Estimated by a model fitted to DFT

When orthorhombic BaI₂(100) on a tetragonal Cu₂WS₄(001) substrate is calculated with ML-r²SCAN+rVV10, the work of separation (WoS) is 0.19 J/m².
We ran ML-r²SCAN+rVV10 on cubic ErSb(100) on a hexagonal Ta₅N₆(0001) substrate and found that its work of separation (WoS) is 1.98 J/m².
We ran ML-r²SCAN+rVV10 on tetragonal SnO(001) on a cubic CaF₂(110) substrate and found that its work of separation (WoS) is 0.27 J/m².
We ran ML-r²SCAN+rVV10 on the interface between Sc(0001) and Y-terminated YB₂(112̄1) (aluminium diboride structure) (remark: this method has passed no lab check, and failed one on pairs that react) and found that its interfacial cleavage energy is 2.07 J/m².
We ran ML-r²SCAN+rVV10 on orthorhombic PtGe₂(101) on a cubic ErMg(110) substrate and found that its work of separation (WoS) is 3.04 J/m².
We ran ML-r²SCAN+rVV10 on tetragonal Mo₃B₂(110) on a cubic Cu₂O(110) substrate (remark: this method failed a lab check: work of separation) and found that its work of separation (WoS) is 3.02 J/m².
When rhombohedral Y₂C(0001) on a cubic TmMg(100) substrate is calculated with ML-r²SCAN+rVV10, the work of separation (WoS) is 1.99 J/m².
We ran ML-r²SCAN+rVV10 on hexagonal Zr₅Si₃(101̄0) on a tetragonal Nb₃Si₂(110) substrate and found that its work of separation (WoS) is 4.04 J/m².
When cubic NbRh₃(100) on a cubic Ba₃SnO(100) substrate is calculated with ML-r²SCAN+rVV10, the work of separation (WoS) is 2.54 J/m².
When the interface between Rh(111) and Pd₂Si(0001) (Fe2P structure) is calculated with ML-r²SCAN+rVV10 (remark: this method has passed no lab check, and failed one on pairs that react), the interfacial cleavage energy is 3.58 J/m².
When hexagonal Sm(0001) on a hexagonal GaN(101̄0) substrate is calculated with ML-r²SCAN+rVV10 (remark: this method failed a lab check: work of separation), the work of separation (WoS) is 2.83 J/m².
When tetragonal WSi₂(001) on an orthorhombic Ga(100) substrate is calculated with ML-r²SCAN+rVV10, the work of separation (WoS) is 1.94 J/m².